Machine-learning estimates, not calculations

We ran surrogate HSE06 on a nearest-neighbor pair of interstitial cobalt and a vacancy on the silicon site in diamond cubic Si [Fd-3m] and found that its binding energy (positive if they attract) (v_Si(0) + Co_i(+1) → v_Si–Co_i(+1)) is 1.15 eV.
When a complex of the F_i defect and substitutional Ta on the Ca site at nearest-neighbour separation in fluorite CaF2 is calculated with ML-predicted HSE06 (remark: shallow levels aren't counted), the 0/-1 charge-state transition energy above the VBM is 8.35 eV.
When an empty Ga lattice site immediately neighbouring an empty Ga lattice site in wurtzite GaN [P63mc] is calculated with ML-predicted HSE06, the pair binding energy (v_Ga(-2) + v_Ga(-1) → v_Ga–v_Ga(-3)) is 0.09 eV.
We ran ML-estimated HSE06 on Mn(Si) diffusing via V(Si) [+2] in SiC (3C) and found that its migration barrier is 5.89 eV.
When a complex of a Si_Al substitution and interstitial C in wurtzite AlN is calculated with ML-predicted HSE06 (remark: shallow levels aren't counted), the energy of the 0/-1 transition below the conduction band bottom is 2.28 eV.
When substitutional Li on the Si site next to an empty O lattice site in alpha-quartz SiO2 is calculated with surrogate HSE06, the energy released by the reaction Li_Si(-1) + v_O(+2) → Li_Si–v_O(+1) is 5 eV.
We ran ML-HSE06 on interstitial Mn beside a vacancy on the C site in diamond and found that its complex binding energy, v_C(-1) + Mn_i(0) → v_C–Mn_i(-1) is 8.04 eV.
When La on Hf's site next to interstitial Be in monoclinic HfO2 [P21/c] is calculated with ML-HSE06, the stabilization energy of the pair in La_Hf(0) + Be_i(+2) → La_Hf–Be_i(+2) is 0.29 eV.
We ran ML-estimated HSE06 on sulfur substituting for oxygen beside a molybdenum atom occupying an indium site in bixbyite In2O3 (remark: shallow levels aren't counted) and found that its thermodynamic +5/+3 level above the valence band is 0.69 eV.
We ran ML-HSE06 on scandium replacing a gallium atom beside a C_O substitution in β-Ga2O3 (remark: shallow levels aren't counted) and found that its location of ε(+2/+1) above the valence band edge is 2.5 eV.
When diffusing Ru interstitials [+4] in zinc-blende BAs is calculated with surrogate r2SCAN, the diffusion barrier is 2.78 eV.
When the C_Al-In_Al pair in zinc-blende AlAs is calculated with ML-estimated HSE06, the binding energy, neutral complex from neutral partners is 0.23 eV.
We ran ML-HSE06 on an interstitial Ni atom adjacent to Al occupying one Ge site in diamond-cubic Ge [Fd-3m] and found that its binding energy (positive if they attract) (Al_Ge(-1) + Ni_i(0) + h⁺ → Al_Ge–Ni_i(0)) is 0.46 eV.
We ran ML-HSE06 on Be replacing a Zr atom next to an extra, interstitial Cr atom in ZrSiO4 [I41/amd] and found that its binding energy (positive if they attract) (Be_Zr(0) + Cr_i(+3) → Be_Zr–Cr_i(+3)) is 2.45 eV.
We ran ML-predicted HSE06 on a vacancy left by a missing Zr atom adjacent to an interstitial Li atom in HfZrO4 [Pc] (an ordered alloy) and found that its binding energy of the pair in charge state 0 is 1.91 eV.
When Be substituting for Ge adjacent to an interstitial Be atom in zinc-blende SiGe (an ordered alloy) is calculated with estimated HSE06, the fixed-charge binding energy (q = 0) is 1.89 eV.
We ran ML-estimated HSE06 on an extra Cu atom between lattice sites next to a single N atom replacing O in wurtzite BeO [P63mc] (remark: shallow levels aren't counted) and found that its location of ε(+2/+1) above the valence band edge is 1.18 eV.
We ran ML-r2SCAN on Ru_N + V_N complex in rock-salt ZrN and found that its migration barrier is 3.98 eV.
When P substituting for La and the Zr-on-La substitution on neighbouring sites in hexagonal La2O3 is calculated with ML-HSE06, the binding energy of the +3 complex is 0.44 eV.
When C at a site normally held by O immediately neighbouring substitutional S on the O site in corundum (Al2O3) is calculated with ML-predicted HSE06, the binding energy at E_F = the valence band's top is -2.82 eV.
When a Mn_i interstitial beside Li replacing a Mg atom in MgO [Fm-3m] is calculated with ML-estimated HSE06, the reaction energy gain for Li_Mg(-1) + Mn_i(+3) → Li_Mg–Mn_i(+2) is 2.03 eV.
We ran ML-estimated HSE06 on the nearest-neighbour configuration of a single H interstitial and one Lu atom in place of a host Zr atom in monoclinic ZrO2 and found that its binding energy of the 0 complex is 0.35 eV.
We ran ML-HSE06 on a nearest-neighbor pair of Li substituting for Si and C at a Si site in beta-Si3N4 [P63/m] (remark: shallow levels aren't counted) and found that its -1/-2 level, VBM-referenced is 2.17 eV.
When the 1NN complex of Mo at a site normally held by Al with the O monovacancy in rhombohedral LaAlO3 [R-3c] is calculated with ML-estimated HSE06 (remark: shallow levels aren't counted), the ε(+3/+2) − E_V is 2.96 eV.